At the ML-r²SCAN level, the (01-18) Ga<sub>2</sub>AlO<sub>4</sub> surface (#160) shows a surface energy of 1.13 J/m2.
According to ML-HSE06 on a learned potential's paths, migration of the O vacancy in GdIn<sub>3</sub>O<sub>6</sub> (#164) (ion charge: -2, path: the easiest) has a migration barrier of 0.70 eV.
At the ML-r²SCAN with HSE06 band edges level, V<sub>Ca</sub> in Ca<sub>2</sub>GeO<sub>4</sub> (dicalcium germanate) (#139) (growth conditions most conducive to defect formation) (remark: further charges may be stable) shows a formation energy with Fermi level in mid gap of 0.67 eV.
According to ML-r²SCAN, the (10-12) Rb<sub>12</sub>Ag<sub>3</sub>O<sub>5</sub> surface (#164) has a surface energy of 0.18 J/m2.
According to ML-r²SCAN, Ca<sub>3</sub>AgGa<sub>3</sub>Co<sub>2</sub> (#189) has a shear modulus of 32.4 GPa.
According to ML-r²SCAN, the (10-11) BaSr<sub>3</sub>Zn<sub>9</sub>Ru<sub>3</sub> surface (#194) has a work function of 2.70 eV.
According to ML-HSE06, the (01-13) Ge<sub>3</sub>Se<sub>2</sub>S surface (#156) (from the bulk band edges) has an ionization energy of 4.86 eV.
According to ML-r²SCAN+U, the (0001) MnCu(BO<sub>3</sub>)<sub>2</sub> surface (#148) (from the bulk band edges) has an ionization energy of 6.50 eV.
At the ML-r²SCAN level, Cd<sub>2</sub>ZnS<sub>2</sub>Se (#36) shows an electronic permittivity by r2SCAN of 5.74.
At the ML-HSE06+D3 level, BaPbCuAlO3Te (P4/nmm) shows a predicted band gap of 1.19 eV.
At the ML-r²SCAN+rVV10 level, a film of Re(0001) on MoB(112) (remark: this method failed a lab check) shows a work of separation of 5.05 J/m².
At the ML-r²SCAN level, GdB2 on AlAs(001) shows an interface energy of 0.28 J/m².